Estimated by a model fitted to DFT

crystal	space group	case	theory	remark	result
HfZrO₄	No. 7	Beᵢ–P(Hf), an ordered alloy	ML-predicted hybrid DFT (HSE06)	shallow levels aren't counted	transition level above valence band (-1/-3) 4.99 eV
monoclinic HfO2	P21/c	Ba on Hf's site next to Te on O's site	ML-predicted hybrid DFT (HSE06)	shallow levels aren't counted	transition level above valence band (+2/0) 2.19 eV
α-Al2O3	R-3c	Zn on Al's site next to interstitial Li	surrogate hybrid DFT (HSE06)	shallow levels aren't counted	transition level above valence band (+2/+1) 0.22 eV